compound, space group, system, functional, remark, ε(+/0) − E_v [eV]
F6OSiTi, No. 9, O monovacancy, ML-DD-RSH-CAM, further charges may be stable, 6.49